Rough figures, taken from calculations and perturbed at random

Compound  Space group  System  Functional  Remark  Result
cubic diamond (C)  -  1NN complex of Mg substituting for C with a single C vacancy  approximate HSE06  -  binding energy of the 0 complex 9.43 eV
HfO2  Pca21  substitutional Mg on the Hf sublattice next to an extra, interstitial H atom  approximate HSE06  the host may rearrange around Mg_Hf–H_i(+2); a lower state of Mg_Hf–H_i(+2) may be missing; the host may rearrange around Mg_Hf(+1)  binding energy (Fermi level at the host's own trapped hole's level) 0.46 eV
rutile TiO2  -  Nb atom occupying a Ti site beside Al replacing a Ti atom  approximate HSE06  sensitive to the host's soft mode  binding energy (positive if they attract) (between neutral defects) 2.81 eV
wurtzite ZnO  -  In_Zn substitutional defect and the N-on-O substitution side by side  approximate HSE06  the host may rearrange around N_O(+3)  pair binding energy for a Fermi level at the valence band's top -1.48 eV
wurtzite GaN  P63mc  Be on Ga's site next to Zn on Ga's site  approximate HSE06  -  neutral complex dissociation energy 0.62 eV
4H-SiC  P63mc  nearest-neighbor pair of phosphorus replacing a silicon atom and gallium in place of one silicon atom  approximate HSE06  -  reaction energy gain for Ga_Si(-1) + P_Si(+1) → Ga_Si–P_Si(0) 0.44 eV
monoclinic ZrO2  -  V_Zr defect as a nearest neighbour of the F_O substitutional defect  approximate HSE06  the host may rearrange around F_O–v_Zr(+1); F_O–v_Zr can rearrange into a lower defect; the host may rearrange around v_Zr(0); v_Zr can rearrange into a lower defect  binding energy (positive if they attract) (Fermi level at the host's own trapped hole's level) 0.5 eV
hafnon, HfSiO4  -  interstitial H atom and P on the Si sublattice side by side  approximate HSE06  -  fixed-charge binding energy (q = -2) 0.05 eV
wurtzite AlN  -  B_Al-N_i complex  approximate HSE06  -  binding energy (positive if they attract) (B_Al(0) + N_i(-1) → B_Al–N_i(-1)) 1.6 eV
β-Ga2O3  -  Be on Ga's site next to Zr on Ga's site  approximate HSE06  -  energy gain upon Be_Ga(-1) + Zr_Ga(+1) → Be_Ga–Zr_Ga(0) 0.58 eV
quartz (SiO2)  P3221  Hf_Si-O_i complex  approximate HSE06  -  reaction energy gain for Hf_Si(0) + O_i(0) → Hf_Si–O_i(0) 0.58 eV
beta-Si3N4  P63/m  phosphorus in place of one silicon atom next to an extra, interstitial hydrogen atom  approximate HSE06  -  equilibrium binding energy at mid-gap 0.53 eV
alpha-Al2O3  R-3c  N-on-O substitution paired with N at a site normally held by O at nearest-neighbour distance  approximate HSE06  -  binding energy (positive if they attract) (N_O(0) + N_O(0) → N_O–N_O(0)) 0.85 eV
zinc-blende GaAs  -  B replacing a Ga atom paired with a missing As atom  approximate HSE06  the host may rearrange around B_Ga–v_As(-1); B_Ga–v_As can rearrange into a lower defect; v_As can rearrange into a lower defect  binding energy (positive if they attract) (Fermi level at the conduction band's bottom) -0.12 eV
bixbyite In2O3  -  W_In-H_i complex  approximate HSE06  -  pair binding energy for a Fermi level at the conduction band's bottom -0.01 eV
Cu2O  Pn-3m  nearest-neighbour pair of one H atom in an interstitial position and Na at a site normally held by Cu  approximate HSE06  -  binding energy (positive if they attract) (between neutral defects) 0.24 eV
InGaZnO4  P2/m  complex of a Ga atom occupying a Zn site and substitutional W on the In sublattice, an ordered alloy  approximate HSE06  -  binding energy with the Fermi level at the conduction band's bottom -0.38 eV
Hf0.5Zr0.5O2 in hafnia's polar orthorhombic form, with Hf and Zr in alternate (001) planes  -  complex of substitutional Sr on the Hf site and substitutional Ga on the Hf site at nearest-neighbour separation  approximate HSE06  the host may rearrange around Ga_Hf–Sr_Hf(0)  association energy for Ga_Hf(0) + Sr_Hf(0) → Ga_Hf–Sr_Hf(0) 1.1 eV
bulk hexagonal BN  -  Mg atom occupying a B site next to Mg substituting for B  approximate HSE06  Mg_B–Mg_B can rearrange into a lower defect  neutral complex dissociation energy 2.64 eV
bixbyite Sc2O3  -  Mg substituting for Sc next to an empty O lattice site  approximate HSE06  -  fixed-charge binding energy (q = +1) 0.31 eV
zinc-blende ZnS  -  one Na atom in place of a host Zn atom with Cl at a site normally held by S as its nearest neighbour  approximate HSE06  -  association energy for Cl_S(+1) + Na_Zn(-1) → Cl_S–Na_Zn(0) 0.74 eV
rock-salt MgO  -  N on O's site next to N on O's site  approximate HSE06  -  charge-conserving binding energy for N_O(-1) + N_O(-1) → N_O–N_O(-2) -0.74 eV
silicon  -  Sb replacing a Si atom paired with a Sb atom occupying a Si site  approximate HSE06  -  binding energy (positive if they attract) (Sb_Si(+1) + Sb_Si(+1) → Sb_Si–Sb_Si(+2)) -0.91 eV